Rough figures, taken from calculations and perturbed at random.

Question: For the aluminum–vacancy pair moving on the silver sublattice in Ag, what is the activation energy for diffusion (E$_{a}$) in approximate r²SCAN? Answer: about 1.76 eV.
Modelling the palladium–vacancy pair moving on the tungsten sublattice in W with approximate r²SCAN, one finds that the activation energy for diffusion (E$_{a}$) is about 5.62 eV.
For the magnesium–vacancy pair moving on the iridium sublattice in Ir, the activation energy for diffusion (E$_{a}$) at the approximate r²SCAN level of theory is 3.80 eV.
When the molybdenum–vacancy pair moving on the copper sublattice in Cu is treated with approximate r²SCAN, the activation energy for diffusion (E$_{a}$) is about 1.8 eV.
In this work, the activation energy for diffusion (E$_{a}$) for the chromium–vacancy pair moving on the ruthenium sublattice in Ru at the approximate r²SCAN level is 4.5 eV.
The activation energy for diffusion (E$_{a}$) obtained with approximate r²SCAN for the ruthenium–vacancy pair moving on the aluminum sublattice in Al is 2.8 eV.
For Cu migration by the vacancy mechanism in Rh (Fm-3m, fcc, on Rh's site, paired with a vacancy of Rh), the activation energy for diffusion (E$_{a}$) at the approximate r²SCAN level of theory is about 3.52 eV.
Question: For the germanium–vacancy pair moving on the titanium sublattice in hcp Ti (#194), what is the activation energy for diffusion (E$_{a}$) in approximate r²SCAN? Answer: about 3.18 eV.
The table lists the approximate r²SCAN activation energy for diffusion (E$_{a}$) for the palladium–vacancy pair moving on the cobalt sublattice in hcp Co (#194) as about 2.46 eV.
Question: For the gold–vacancy pair moving on the copper sublattice in Cu, what is the activation energy for diffusion (E$_{a}$) in approximate r²SCAN? Answer: about 1.40 eV.
Density functional theory with approximate r²SCAN puts the activation energy for diffusion (E$_{a}$) for the magnesium–vacancy pair moving on the tungsten sublattice in W at 4.93 eV.
According to approximate r²SCAN, the activation energy for diffusion (E$_{a}$) for the germanium–vacancy pair moving on the iridium sublattice in Ir equals about 3.63 eV.
The activation energy for diffusion (E$_{a}$) for Mn migration by the vacancy mechanism in Cu (Fm-3m, fcc, on Cu's site, paired with a vacancy of Cu), according to approximate r²SCAN, is 1.8 eV.
The activation energy for diffusion (E$_{a}$) for the copper–vacancy pair moving on the ruthenium sublattice in Ru, according to approximate r²SCAN, is 4.96 eV.
We consider the manganese–vacancy pair moving on the tantalum sublattice in bcc Ta (#229), for which the approximate r²SCAN activation energy for diffusion (E$_{a}$) is 4.51 eV.
For the molybdenum–vacancy pair moving on the rhodium sublattice in Rh, the activation energy for diffusion (E$_{a}$) at the approximate r²SCAN level of theory is about 3.62 eV.
With approximate r²SCAN, the activation energy for diffusion (E$_{a}$) for the molybdenum–vacancy pair moving on the silver sublattice in Ag is about 1.47 eV.
We report the approximate r²SCAN activation energy for diffusion (E$_{a}$) for the ruthenium–vacancy pair moving on the copper sublattice in Cu as 2.2 eV.
